Predictions of a model fitted to DFT for possibly hypothetical materials (not first-principles results):

We ran ML-r2SCAN with HSE06 band edges on 3C-SiC (110) contacted by CuSe₂ (remark: this method failed a lab check) and found that its Schottky barrier Φn is 0.22 eV. We ran ML-r2SCAN with HSE06 band edges on β-Ga₂O₃ (100) contacted by Rh₂Si (remark: this method failed a lab check) and found that its Schottky barrier Φn is 0.55 eV. When InGaAs₂ (001) contacted by MgAu is calculated with ML-r2SCAN with HSE06 band edges (remark: this method failed a lab check), the Schottky barrier Φn is -0.12 eV. When YCu5 on CdSe(0001) is calculated with ML-r2SCAN with HSE06 band edges (remark: this method failed a lab check), the Schottky barrier Φn is -0.49 eV. When Si (001) contacted by V₃Rh, with Be segregation is calculated with ML-r2SCAN with HSE06 band edges (remark: this method failed a lab check), the Schottky barrier Φn is 0.56 eV. When SiGe (110) contacted by TaIr₃ is calculated with ML-r2SCAN with HSE06 band edges (remark: this method failed a lab check), the Schottky barrier Φn is 0.72 eV. When diamond (001) contacted by YIn₃ is calculated with ML-r2SCAN with HSE06 band edges (remark: this method failed a lab check), the Schottky barrier Φn is 4.34 eV. We ran ML-r2SCAN with HSE06 band edges on Si (111) contacted by Ti₂Ga, with Ca segregation (remark: this method failed a lab check) and found that its Schottky barrier Φn is 0.26 eV.